formula; functional; remark; metal gate effective work function [eV]
BaIr–a-SiO2 interface; ML-r2SCAN; "a learned potential made the glass; this method failed a lab check"; 2.83
crystalline Ta3Ga on amorphous Al2O3 with 4.5 O/nm² between them; ML-r2SCAN; "a learned potential made the glass; this method failed a lab check"; 4.05
Al3Ba–a-HfO2 interface; ML-r2SCAN; "a learned potential made the glass; this method failed a lab check"; 3.29
crystalline Ta3W on amorphous ZrO2; ML-r2SCAN; "a learned potential made the glass; this method failed a lab check"; 3.72
crystalline Hf3NbN4 on amorphous Al2O3 with 2 O/nm² between them; ML-r2SCAN; "a learned potential made the glass; this method failed a lab check"; 3.78
WTa–a-Al2O3 interface; ML-r2SCAN; "a learned potential made the glass; this method failed a lab check"; 3.92
Ba3Zn on amorphous Al2O3; ML-r2SCAN; "a learned potential made the glass; this method failed a lab check"; 3.25
FeZr–a-HfSiO4 interface; ML-r2SCAN; "a learned potential made the glass; this method failed a lab check"; 3.87
crystalline W3HfC4–a-Al2O3 interface; ML-r2SCAN; "a learned potential made the glass; this method failed a lab check"; 3.96
Bi3Ru on amorphous HfO2 with 2 O/nm² between them; ML-r2SCAN; "a learned potential made the glass; this method failed a lab check"; 4.68
AlCr–a-SiO2 interface; ML-r2SCAN; "a learned potential made the glass; this method failed a lab check"; 3.89
crystalline Zr3Sc–a-Al2O3 interface; ML-r2SCAN; "a learned potential made the glass; this method failed a lab check"; 3.54
Pt3Bi on amorphous ZrO2; ML-r2SCAN; "a learned potential made the glass; this method failed a lab check"; 4.58
Os3Ti–a-HfO2 interface, with 7 interfacial O atoms per nm²; ML-r2SCAN; "a learned potential made the glass; this method failed a lab check"; 4.73
largely disordered Be3Pt on amorphous HfO2; ML-r2SCAN; "a learned potential made the glass; this method failed a lab check"; 3.83
Co3Ge–a-ZrO2 interface; ML-r2SCAN; "a learned potential made the glass; this method failed a lab check"; 4.37